ZrC(001) (rock salt type)–Re(0001) interface
functional: ML-r2SCAN+rVV10
remark: this method failed a lab check
work of separation W_sep: 3.39 J/m^2

LiAcOBr2 [P4/nmm, no. 129]
functional: ML-r2SCAN
effective mass of electrons: 0.59 m₀

a-Al–Ge–Se (32 at.% Al, 31 at.% Ge and 37 at.% Se)
functional: ML-r2SCAN
remark: a learned potential made the glass
static dielectric constant: 13.7

Ni3Pt9RhPb [P4/mmm, no. 123], (112) facet
functional: ML-r2SCAN
E_surf: 1.55 J/m^2

a-W–B–P (5 at.% W, 23 at.% B and 72 at.% P)
functional: ML-r2SCAN
remark: a learned potential made the glass
mass density ρm: 4.08 g/cm3

a-BiZnOx (Bi:Zn = 67:33)
functional: ML-r2SCAN+rVV10
remark: a learned potential made the glass
mass density ρm: 7.81 g/cm3

RbCuZnGeTe4 [P-1, no. 2], temperature: 300
functional: ML-r2SCAN
mean κ_lat at 300 K with no phonon–isotope scattering (r2SCAN phonon BTE): 0.68 W m-1 K-1

RbLuP2O7 [P21/c], (210) surface
functional: ML-r2SCAN
E_surf: 0.68 J/m^2

a-GaSnSiInOx (Ga:Sn:Si:In = 45:21:17:17)
functional: ML-r2SCAN+rVV10
remark: a learned potential made the glass
mass density ρm: 5.33 g/cm3

SnRuS4 [P2/m, no. 10]
functional: ML-r2SCAN+rVV10
G-modulus: 32.6 GPa

Y2ReAl3 [P63/mmc, no. 194]
functional: ML-r2SCAN+rVV10
unscreened plasma frequency: 2.64 eV

amorphous Fe–Ta–P alloy (79 at.% Fe, 6 at.% Ta and 15 at.% P)
functional: ML-r2SCAN
remark: a learned potential made the glass; the modulus is about 15% above a fully relaxed glass's
tensile modulus: 149 GPa